Q: What does ML-HSE06 with spin-orbit coupling give for Li3PSe4 in Pmn21?
A: The estimated band gap is 2.77 eV.

Task: estimate the ML-HSE06 result for NaTlUO4 in I4mm.
Answer: estimated band gap 3.52 eV

Q: What does ML-HSE06 give for Na2Sr2WO6 in C2/m?
A: The estimated band gap is 4.73 eV.

Q: What does ML-HSE06 give for SrCrF5 in P212121?
A: The estimated band gap is 5.69 eV.